Approximate values from a learned model for possibly hypothetical materials (not simulated directly)

We ran ML-r2SCAN meta-GGA on ordered YScBeCu₂Se₀.₅S₄.₅ (Cmcm, #63) and found that its shear modulus μ is 41.0 GPa.
When RaAl₂Si₂O₈ (I4, #79) is calculated with ML-r2SCAN meta-GGA, the CBM effective mass is 0.45 m_0.
When Fr2HgS2 (Ibam) is calculated with ML-r2SCAN+rVV10, the hole effective mass mp* is 2.56 m_0.
We ran ML-HSE06 hybrid DFT on the point defect Teᵢ in Sr₆SeTe₅ (C2/m, #12) (remark: further charges may be stable) and found that its (1+/0) level relative to the valence band maximum is 0.26 eV.
When the (010) face of SmNiPd₂ (Cmmm, #65) is calculated with ML-r2SCAN meta-GGA, the F adsorption energy (r2SCAN) is -2.27 eV.
When HfSnCl₆ (Im-3m, #229) is calculated with ML-r2SCAN and r2SCAN+rVV10, the low-frequency dielectric constant is 16.8.
We ran ML-r2SCAN+rVV10 on Si and Te on each other's sites in Ga2SiTe (I-42d) (charge: 0) and found that its formation energy of a close antisite pair is 0.71 eV.
When Zr in Ti at 400 K is calculated with ML-r2SCAN meta-GGA, the GB segregation free energy is -0.17 eV.
When the (100) surface of In2S5 (I4/m) is calculated with ML-r2SCAN meta-GGA, the F adsorption energy (r2SCAN) is 0.74 eV.
We ran ML-r2SCAN meta-GGA on SmTiPt6 (P4/mmm) (remark: 4f levels left out) and found that its predicted band gap is 0.00 eV.
We ran ML-r2SCAN+rVV10 on a-Ge–Sb–Te–Se (56 at.% Ge, 9 at.% Sb, 18 at.% Te and 17 at.% Se) (remark: a learned potential made the glass) and found that its gravimetric density is 5.29 g/cc.
We ran ML-r2SCAN+rVV10, quasi-harmonic to first order on HgInPS (R3m, #160) and found that its mean linear thermal expansion coefficient at 300 K from r2SCAN is 3.9 ×10⁻⁶ K⁻¹.
We ran ML-r2SCAN meta-GGA on Mn3Al3Ga9Fe (Pm-3m) (remark: without LO-TO splitting) and found that its ω_max(Γ) is 348 cm⁻¹.
We ran ML-r2SCAN meta-GGA on the a-SiO₂/a-HfO₂ heterostructure with a ternary oxide interlayer of 75 cation% Y and 25 cation% Hg (remark: a learned potential made the glass; this method failed a lab check; the HfO2 is largely crystalline) and found that its ΔVT is -0.673 V.
We ran ML-HSE06 hybrid DFT on SrZr₄N (P6₃/mmc, #194) and found that its predicted band gap is 0.00 eV.
We ran ML-RPBE on the (101) face of YPtSn (Pnma, #62) and found that its *OH adsorption energy ΔE from RPBE is -1.42 eV.